Machine-learning estimates for known or invented materials (not simulated directly):

With ML-HSE06, we obtain for I on O's site in V2O3(TeO4)2 [C2/c] (remark: further charges may be stable) a (+1/0) CTL below the CBM of 0.84 eV.
With ML-DD-RSH-CAM, we obtain for La on the Hg site (La_Hg) in HgBaRbSb [#129] (remark: further charges may be stable) a (+1/0) CTL below the CBM of 0.07 eV.
With ML-r²SCAN with HSE06 band edges, we obtain for Sc on the Ca site (Sc_Ca) in orthorhombic dicalcium germanide (remark: further charges may be stable) a (+1/0) CTL below the CBM of 0.02 eV.
With ML-HSE06, we obtain for As vacancy in GeAs2Te4 [P63mc] (remark: further charges may be stable) a (+1/0) CTL below the CBM of 0.36 eV.
Calculations on N on the O site (N_O) in B₂O₆S [#15] with ML-HSE06 (remark: further charges may be stable) yield a (+1/0) CTL below the CBM of 7.36 eV.
Calculations on Ho on the Th site (Ho_Th) in Mo₄ThCs₄O₁₆ [#15] with ML-DD-RSH-CAM (remark: further charges may be stable; 4f levels left out) yield a (+1/0) CTL below the CBM of 4.79 eV.
Calculations on an O self-interstitial (Oᵢ) in Ac₂TeO₆ [#150] with ML-HSE06 (remark: further charges may be stable) yield a (+1/0) CTL below the CBM of 3.58 eV.
With ML-r²SCAN with HSE06 band edges, we obtain for a S self-interstitial (Sᵢ) in BeHgS₂ [#122] (remark: further charges may be stable) a (+1/0) CTL below the CBM of 1.66 eV.
Calculations on F on the Te site (F_Te) in PbTe (lead(II) telluride) [#225] with ML-r²SCAN+rVV10 with HSE06 band edges (remark: further charges may be stable) yield a (+1/0) CTL below the CBM of 0.04 eV.
Calculations on a Se-on-In antisite defect (Se_In) in AgInSe₂ (silver indium diselenide) [#122] with ML-HSE06 (remark: further charges may be stable) yield a (+1/0) CTL below the CBM of 0.55 eV.
With ML-HSE06, we obtain for an O self-interstitial (Oᵢ) in Mg₄O₉As₂ [#14] (remark: further charges may be stable) a (+1/0) CTL below the CBM of 4.05 eV.
Calculations on Mg on the Cu site (Mg_Cu) in ordered CuAlTe₁.₅Se₀.₅ [#5] with ML-DD-RSH-CAM (remark: further charges may be stable) yield a (+1/0) CTL below the CBM of 0.20 eV.